ML-r2SCAN shifted to the HSE06 gap gives NiCs₂F₈ (space group I422) a n_c(589 nm) of 1.7.
ML-r2SCAN+U shifted to the HSE06 gap gives Ba6NiMnO8 (space group P4/mmm) a n_c(589 nm) of 2.1.
ML-r2SCAN shifted to the HSE06 gap + SOC gives RbPbCeCl6 (space group Pnnm) a n_c(589 nm) of 1.7.
ML-r2SCAN shifted to the HSE06 gap + SOC predicts that RbSnI2F (space group I4/mcm) has a n_c(589 nm) of 2.6.
ML-r2SCAN+rVV10 shifted to the HSE06 gap predicts that CsSnFe (space group P6₃mc) has a n_c(589 nm) of 3.1.
ML-r2SCAN shifted to the HSE06 gap gives BaNiMg₂F₈ (space group Cmmm) a n_c(589 nm) of 1.5.
ML-r2SCAN shifted to the HSE06 gap + SOC gives NaAg2AcF8 (space group I422) a n_c(589 nm) of 1.7.
ML-r2SCAN shifted to the HSE06 gap predicts that NaLa9Si3Ag2S21 (space group I-42m) has a n_c(589 nm) of 2.6.
ML-r2SCAN+rVV10 shifted to the HSE06 gap gives RbAgCaCl₄ (space group Imma) a n_c(589 nm) of 1.7.
ML-r2SCAN shifted to the HSE06 gap + SOC gives Tm₂Se₂S (space group Pnma) a n_c(589 nm) of 3.0.
ML-r2SCAN+rVV10 shifted to the HSE06 gap predicts that Cr₂SeS₂ (space group Immm) has a n_c(589 nm) of 3.9.
ML-r2SCAN shifted to the HSE06 gap predicts that Ga7Bi8RuO25 (space group Pmc21) has a n_c(589 nm) of 2.4.
ML-r2SCAN+rVV10 shifted to the HSE06 gap predicts that FrSeH (space group P2₁/m) has a n_c(589 nm) of 1.9.
ML-r2SCAN shifted to the HSE06 gap predicts that In11Sb3O24 (space group Ibam) has a n_c(589 nm) of 2.0.
ML-r2SCAN shifted to the HSE06 gap predicts that BaZr4N6 (space group Cmcm) has a n_c(589 nm) of 3.1.
ML-r2SCAN shifted to the HSE06 gap predicts that Cs₃(HSeO₄)(SeO₄) (space group P2₁/m) has a n_c(589 nm) of 1.6.